Predictions of a model fitted to DFT for possibly hypothetical materials (not simulated directly):

We ran ML-DFT-r2SCAN on AlB6O18Sr6Y (space group R-3) and found that its shear modulus μ is 52 GPa.
When a hydrogen interstitial defect (H(i)) in Al2O12PbSb2Sr3 (space group C2/c) is calculated with ML-DFT-HSE06 (remark: further charges may be stable), the acceptor ionization energy (0/−) is 3.50 eV.
When Ca3Cl4I4Rb2 (space group P21/c) is calculated with ML-r2SCAN+rVV10, the hole effective mass is 4.5 m_0.
When YTaRu2 (space group Fm-3m) is calculated with ML-DFT-r2SCAN, the ΔEf is -0.37 eV per atom.
When the (211) face of CaMgP4Si2 (space group I-4) is calculated with ML-DFT-r2SCAN, the IP is 4.87 eV.
We ran ML-DFT-HSE06 on the (010) surface of Cd3Hg6TeW2O18 (space group P21/c) (from the bulk band edges) and found that its IP is 7.38 eV.
We ran ML-DFT-r2SCAN on Zr8Sc7InN16 (zirconium scandium indium nitride) (space group P-1) and found that its shear modulus μ is 158 GPa.
We ran ML-r2SCAN+rVV10 with HSE06 band edges on monolayer MoTe2 on Mo(100) (remark: this method failed a lab check) and found that its ΦBn is 0.68 eV.
We ran ML-r2SCAN+rVV10 on Mg(0001)/Zr-ended CaZrO3(010) (orthorhombic perovskite structure) (remark: this method failed a lab check) and found that its ideal work of separation is 0.90 J/m^2.
We ran ML-r2SCAN on a learned potential's paths on Sr migration by the vacancy mechanism in Sr3Al3NbSi2O14 (space group P321) (charge: 2, path: the easiest) and found that its migration energy is 2.07 eV.
When the (010) surface of RbSm3O5 (space group Pnma) is calculated with ML-r2SCAN+rVV10 (remark: 4f levels left out), the IP is 4.21 eV.
We ran ML-DFT-r2SCAN on Zr3Cu (space group Cmcm) and found that its B0 is 102 GPa.
We ran ML-r2SCAN+rVV10 on Pt(111) on Al-ended Ta2AlC(0001) (211 MAX structure) (remark: this method failed a lab check) and found that its ideal work of separation is 5.05 J/m^2.
When Li on Ca's site in SrCa3Se4 (space group P4/mmm) (in the growth that favours it most) is calculated with ML-r2SCAN+rVV10 with HSE06 band edges (remark: further charges may be stable), the formation energy (EF = Eg/2) is 0.04 eV.
We ran ML-DFT-r2SCAN on the (011) surface of Ba3IrO5 (space group Immm) and found that its surface energy per unit area is 0.76 J/m^2.
When the interface of SrZrO3 with Sr0.5Ba0.5ZrO3, strained to Sr0.5Pb0.5ZrO3 (001) is calculated with an ML model of a dielectric-dependent hybrid with spin–orbit coupling (remark: this method failed a lab check), the valence-band offset (SrZrO3 minus Ba0.5Sr0.5ZrO3) is -0.05 eV.